These calculated values have been blurred a little, so none is exact

zincite (ZnO), sodium-on-zinc substitution next to a magnesium-on-zinc substitution (NaZn–MgZn); approximate HSE (remark: a level of Mg_Zn–Na_Zn(0) may be missing); E(0/−) - E_VBM: -0.24 eV
4H-SiC, fluorine interstitial next to a silicon-on-carbon antisite defect (Fᵢ–Si_C); approximate HSE; E(+/−) - E_VBM: 2.07 eV